Task: estimate the ML-r2SCAN meta-GGA result for tetragonal SrMg2InSi (I4mm).
Answer: predicted band gap 0.00 eV

Task: estimate the ML-r2SCAN+U result for Ge2MnO5 (C2/c).
Answer: predicted band gap 1.62 eV

Task: estimate the ML-r2SCAN+rVV10 result for orthorhombic Sr6PdPt (Amm2).
Answer: predicted band gap 0.00 eV

Task: estimate the ML-r2SCAN+rVV10 result for orthorhombic PuTa2TeAs2 (Cmmm).
Answer: predicted band gap 0.00 eV

Task: estimate the ML-r2SCAN meta-GGA result for orthorhombic Zr9Ag2Rh12Au (Amm2).
Answer: predicted band gap 0.00 eV

Task: estimate the ML-r2SCAN+U result for tetragonal CuTaWO6 (P42nm).
Answer: predicted band gap 1.20 eV

Q: What does ML-r2SCAN meta-GGA give for orthorhombic Ba3SnCu3 (Cmcm)?
A: The predicted band gap is 0.00 eV.

Q: What does ML-r2SCAN+U+rVV10 give for monoclinic Sn2Sb2O6(C2O4) (C2/m)?
A: The predicted band gap is 2.55 eV.

Task: estimate the ML-r2SCAN meta-GGA result for LiCuBe6Al (P3m1).
Answer: predicted band gap 0.00 eV

Q: What does ML-r2SCAN meta-GGA give for orthorhombic Be12Nb2MoW6 (Cmc21)?
A: The predicted band gap is 0.00 eV.

Task: estimate the ML-r2SCAN meta-GGA result for Zr3Ti7Ru6O31 (R-3m).
Answer: predicted band gap 0.00 eV

Q: What does ML-r2SCAN meta-GGA give for orthorhombic SrPbAl4B4O14 (Amm2)?
A: The predicted band gap is 5.12 eV.

Q: What does ML-r2SCAN meta-GGA give for tetragonal LaY2MgO (P4/mmm)?
A: The predicted band gap is 0.00 eV.

Task: estimate the ML-r2SCAN meta-GGA result for Zr2VPd9 (P4/mmm).
Answer: predicted band gap 0.00 eV

Task: estimate the ML-r2SCAN meta-GGA result for tetragonal FeScGaAlN4 (I4/mmm).
Answer: predicted band gap 0.04 eV

Task: estimate the ML-r2SCAN meta-GGA result for orthorhombic SrTi3Au5 (Pmma).
Answer: predicted band gap 0.00 eV

Task: estimate the ML-r2SCAN meta-GGA result for orthorhombic Al8Cu2Ni3Pd3Rh2 (Pmm2).
Answer: predicted band gap 0.00 eV

Q: What does ML-optB86b-vdW give for orthorhombic Co2B3C2 (Cmmm)?
A: The predicted band gap is 0.00 eV.

Q: What does ML-r2SCAN meta-GGA give for rhombohedral Ta2Ti4P4PdAu3 (R-3m)?
A: The predicted band gap is 0.00 eV.

Task: estimate the ML-r2SCAN meta-GGA result for orthorhombic YNaSeS (Cmm2).
Answer: predicted band gap 2.34 eV

Q: What does ML-r2SCAN meta-GGA give for ZrTi3Au4 (P4mm)?
A: The predicted band gap is 0.00 eV.

Task: estimate the ML-r2SCAN meta-GGA result for orthorhombic Sc4CoCu2 (Cmmm).
Answer: predicted band gap 0.00 eV

Task: estimate the ML-r2SCAN meta-GGA result for cubic Ta3Ru20B6 (Fm-3m).
Answer: predicted band gap 0.00 eV

Q: What does ML-r2SCAN meta-GGA give for MnGa2Sn7MoPd5 (Pc)?
A: The predicted band gap is 0.00 eV.